These calculated values have been blurred a little, so none is exact.

When the interface between NbIr and AlGaN$_{2}$(10-10) (remark: this method failed its lab check) is treated with approximate r2SCAN with HSE06 band edges, the p-type Schottky barrier height is 2.2 eV.
The p-type Schottky barrier height for the Td-WTe$_{2}$/1L-α-In$_{2}$Se$_{3}$ (octahedral indium down) contact (remark: this method failed a lab check: a barrier's change between two contacts, against spectra), according to approximate r2SCAN+rVV10 with HSE06 band edges, is about 1.37 eV.
For reference, the approximate r2SCAN with HSE06 band edges p-type Schottky barrier height for the interface between CuGa$_{2}$ and diamond(110) (remark: this method failed its lab check) is 1.3 eV.
The approximate r2SCAN with HSE06 band edges p-type Schottky barrier height for MoB on AlSb(110) (remark: this method failed its lab check) is 0.47 eV.
The p-type Schottky barrier height obtained with approximate r2SCAN+rVV10 with HSE06 band edges for bcc potassium(110) on an orthorhombic scandium(III) selenide (001) substrate (remark: this method failed a lab check: a barrier's change between two metals on one substrate) is 0.99 eV.
In approximate r2SCAN with HSE06 band edges, the p-type Schottky barrier height associated with the interface between Ti$_{5}$Te$_{4}$ and silicon(001) (remark: this method failed its lab check) is 0.86 eV.
For the p-type Schottky barrier height for Be on In2AsP(110) (remark: this method failed a lab check: a barrier's change between two contacts on one III–V crystal; this method failed a lab check: a barrier's change between two nitrides or other such compounds on Si or Ge), the approximate r2SCAN with HSE06 band edges value is about 1.06 eV.
The approximate r2SCAN+rVV10 with HSE06 band edges prediction for the p-type Schottky barrier height of the rhodium(100)/1L-WS$_{2}$ contact (remark: this method failed a lab check: a barrier's change between two contacts, against spectra) is 0.80 eV.
The approximate r2SCAN with HSE06 band edges number for the p-type Schottky barrier height of MoP on β-Ga2O3(-201) (remark: this method failed its lab check) is 3.79 eV.
Our approximate r2SCAN+rVV10 with HSE06 band edges estimate of the p-type Schottky barrier height for rhombohedral nickel(II) sulfide (02-21) on an orthorhombic potassium peroxide (010) substrate (remark: this method failed a lab check: a barrier's change between two metals on one substrate) is 0.91 eV.
We consider the interface between CaPb$_{3}$ and aluminum nitride (10-10) (remark: this method failed its lab check), for which the approximate r2SCAN with HSE06 band edges p-type Schottky barrier height is 3.39 eV.
If you need the p-type Schottky barrier height for the interface between Nb$_{3}$In and AlGaSb$_{2}$(110) (remark: this method failed its lab check), approximate r2SCAN with HSE06 band edges gives about 0.23 eV.
Next is L21 Co$_{2}$FeSi(110) on a palmierite-type barium orthovanadate (01-12) substrate (remark: this method failed a lab check: a barrier's change between two metals on one substrate), where approximate r2SCAN+rVV10 with HSE06 band edges puts the p-type Schottky barrier height at 4.70 eV.
